Properties predicted by machine learning:

When tetragonal CsNiPb4 in I4/mcm, no. 140 is calculated with ML-DFT (r2SCAN), the average linear thermal expansion coefficient at 300 K is 24.9 ppm/K. When Ni7GaB2 in C2/m is calculated with ML-DFT (r2SCAN), the average linear thermal expansion coefficient at 300 K is 10.8 ppm/K. We ran ML-r2SCAN, quasi-harmonic to first order on tetragonal W4ZnB in P4/mcc, no. 124 and found that its r2SCAN-calculated average linear thermal expansivity at T = 300 K is 5.9 ppm/K. We ran ML-r2SCAN, quasi-harmonic to first order on HfMn4Si in P-1 and found that its r2SCAN-calculated average linear thermal expansivity at T = 300 K is 11.8 ppm/K. When orthorhombic GeSiS in P2221, no. 17 is calculated with ML-r2SCAN+rVV10, quasi-harmonic to first order, the r2SCAN-calculated average linear thermal expansivity at T = 300 K is 7.5 ppm/K. When ScGa3O6 in P-1 is calculated with ML-r2SCAN, quasi-harmonic to first order, the r2SCAN-calculated average linear thermal expansivity at T = 300 K is 5.0 ppm/K. We ran ML-r2SCAN, quasi-harmonic to first order on orthorhombic HfTa2C3 in Pmmn, no. 59 and found that its r2SCAN-calculated average linear thermal expansivity at T = 300 K is 5.7 ppm/K. When rhombohedral HfTa2V6Ru3N5 in R3m, no. 160 is calculated with ML-r2SCAN, quasi-harmonic to first order, the r2SCAN-calculated average linear thermal expansivity at T = 300 K is 6.2 ppm/K. When orthorhombic CuC8 in Pmmm, no. 47 is calculated with ML-DFT (r2SCAN), the average linear thermal expansion coefficient at 300 K is 6.8 ppm/K. When BiRuTe in P21/c is calculated with ML-r2SCAN+rVV10, quasi-harmonic to first order, the r2SCAN-calculated average linear thermal expansivity at T = 300 K is 7.6 ppm/K. When tetragonal Mg4Be4Zn12Te5Se15 in I-4, no. 82 is calculated with ML-r2SCAN, quasi-harmonic to first order, the r2SCAN-calculated average linear thermal expansivity at T = 300 K is 7.9 ppm/K. When orthorhombic Sc3Rh in Pnma, no. 62 is calculated with ML-r2SCAN, quasi-harmonic to first order, the r2SCAN-calculated average linear thermal expansivity at T = 300 K is 10.9 ppm/K. We ran ML-r2SCAN, quasi-harmonic to first order on BeAl2O4 in Fd-3m and found that its r2SCAN-calculated average linear thermal expansivity at T = 300 K is 5.8 ppm/K. We ran ML-DFT (r2SCAN) on monoclinic ZrAs4 in C2/c, no. 15 and found that its average linear thermal expansion coefficient at 300 K is 9.0 ppm/K. When monoclinic Sc2Nb in C2/m, no. 12 is calculated with ML-DFT (r2SCAN), the average linear thermal expansion coefficient at 300 K is 8.8 ppm/K. When orthorhombic InSnPdPt3 in Pnma, no. 62 is calculated with ML-r2SCAN, quasi-harmonic to first order, the r2SCAN-calculated average linear thermal expansivity at T = 300 K is 11.4 ppm/K.